{"formula": "melt-quenched amorphous Al2O3-SiO2-K2O (molar ratio 36.6:59.2:4.2)", "xc": "ML-r²SCAN with HSE06's shift", "remark": "a learned potential made the glass; this method failed a lab check", "estimated Tauc bandgap Eg [eV]": 6.18}